# Estimates from a network trained on simulations

[ML-DFT-r2SCAN] P2Pt [Pnma, No. 62], neutral P vacancy (V(P)), P-rich limit: defect formation energy = 3.20 eV
[ML-DFT-r2SCAN] Tl2O [P-3m1, No. 164]: estimated band gap = 0.70 eV
[ML-DFT-r2SCAN] ScMgZnIn [Pmmm]: energy of formation = -0.33 eV per atom
[ML-r²SCAN+rVV10 with HSE06 band edges] hcp Tl (0001) on top of monoclinic La2Si2O7 (100) (remark: this method failed a lab check): electron barrier = 3.19 eV
[ML-r²SCAN+rVV10] C12H8Br2O2S [C2/c]: mean electron mass = 5.2 electron masses
[ML-r²SCAN+rVV10] cubic GaP (110) with an orthorhombic VB (010) overlayer, coincidence cell 2 (remark: this method failed a lab check): work of separation = 3.25 J/m²
[ML-DFT-r2SCAN] CsPO2N2H4 [P43212, No. 96]: mean electron mass = 0.45 electron masses
[ML-DFT-r2SCAN] crystalline Ta3Al on top of ZrO2 (remark: a learned potential made the glass; this method failed a lab check): effective work function = 3.70 eV
[ML-r²SCAN+D3] glassy Se45Te34Ge13Sb8 (remark: a learned potential made the glass): formation energy = -0.05 eV/atom
[ML-r²SCAN+U] ScInO3 [P21/c, No. 14]: estimated band gap = 3.41 eV
[ML-DFT-HSE06] VRu2GaSr2O10 [Pm, No. 6]: estimated band gap = 1.50 eV
[ML-r²SCAN with HSE06's shift] non-crystalline Ge0.66Ca0.21Y0.13O0.5N0.816 (remark: a learned potential made the glass; this method failed a lab check): estimated Tauc gap = 3.43 eV
[an ML model of a dielectric-dependent hybrid with spin–orbit coupling] β-Al0.25In0.25Ga1.5O3/β-Al1.25Ga0.75O3 on β-Ga2O3(−201) (remark: this method failed a lab check): electron barrier from the first layer into the second = 0.90 eV
[ML-DFT-r2SCAN] AgW on amorphous SiO2 (remark: a learned potential made the glass): unrelaxed work of separation = 0.37 J/m²
[ML-DFT-PBEsol] SnNdO [P4/nmm, No. 129]: resistivity at 300 K = 27.1 μΩ cm
[ML-r²SCAN+rVV10] CuPd (110)/Ti-terminated Ti2SnC (0001) interface (remark: this method failed a lab check): work of separation = 4.87 J/m²